These calculated values have been blurred a little, so none is exact

Calculations on interstitial P (P_i) diffusion in monoclinic hafnium(IV) oxide (1- charge state) with approximate DFT (r2SCAN) yield an E_mig within the (1 0 0) plane of 1.89 eV.

With approximate hybrid DFT (HSE06), we obtain for the (N_O–Zn_Al) defect complex in α-aluminum(III) oxide (remark: the host may rearrange around N_O–Zn_Al(+3)) a binding energy Eb ((N_O–Zn_Al)^3+ from N_O^3+ + Zn_Al^0, positive = bound) of 1.9 eV.